We used a machine-learned model to estimate what the named method would give for every value below; these are not calculations or measurements. Some random noise has been added.

The ML-estimated r2SCAN result for the interfacial segregation energy (energy at the preferred interface site, taking the semiconductor interior as zero) of a single B atom replacing Si at the interface of Si(001) with an overlayer of Mo<sub>3</sub>Ga (remark: an idealized interface) is -0.99 eV.
The ML-estimated r2SCAN relaxed separation work (lower of the values for leaving the impurity on the film or on the substrate) for SiO<sub>2</sub>(0001) (quartz type) covered first with Mn impurities at 9.7e14 cm⁻² and then with Ag(001) (remark: not checked against measurements) is about 0.0 J m⁻².
The ML-estimated HSE06 number for the association energy (neutral defects, > 0 is attractive) of the Zn-Pt pair (Zn_Si–Pt_Si) in silicon-I is 0.6 eV.
What does ML-estimated r2SCAN give for the relaxed work of adhesion of Cu(111) deposited over C at a dose of 9.1e14 cm^-2 on TiO<sub>2</sub>(110) (rutile type) (remark: not checked against measurements)? 0.8 J m⁻².
Result for a film of Co(0001) on N-terminated δ-MoN-type MoN(11-20) with H at 0.14 monolayer coverage at the interface (remark: this method has passed no lab check, and failed one on pairs that react), ML-estimated r2SCAN+rVV10 level, film-substrate work of separation (including relaxation, with the impurity remaining on the surface where it is more stable): 2.0 J m⁻².
The solute segregation energy (energy with the dopant at its preferred interface site less that with it in the semiconductor) obtained with ML-estimated r2SCAN for substitutional N at the SiGe(001) face beneath a layer of Hf<sub>2</sub>Si (CuAl2 type) (remark: an idealized interface) is about -3.74 eV.
For Al on Zn's site next to As on Zn's site in zinc-blende ZnSe (F-43m), the Eb for neutral defects (> 0 is attractive) at the ML-estimated HSE06 level of theory is 1.1 eV.
At the ML-estimated r2SCAN+rVV10 level, the interfacial work of separation for Cu<sub>3</sub>Au(111) in contact with CrB-type VB(101) across an interface containing 7.4 atoms/nm² of F (remark: this method has passed no lab check, and failed one on pairs that react) is about 1.0 J m⁻².
When the V_{Zr}-H_{O} complex in zircon (ZrSiO4) is treated with ML-estimated HSE06, the binding energy of the complex for neutral pair from neutral constituents (positive means attraction) is about 2.6 eV.
Checked the ML-estimated r2SCAN+rVV10 film-substrate work of separation (including relaxation, with the impurity remaining on the surface where it is more stable) for Co(0001) deposited over O at 0.43 monolayer coverage on N-terminated δ-MoN-type MoN(11-20) (remark: this method has passed no lab check, and failed one on pairs that react) and got about 0.9 J m⁻².
If ML-estimated r2SCAN+rVV10 is used for the Pd(001)-on-ZrO<sub>2</sub>(101) (tetragonal zirconia type) interface carrying H at 7.7 atoms per nm² (remark: this method failed a lab check: a work of adhesion's change between two substrates), the resulting relaxed separation work is 0.96 J m⁻².
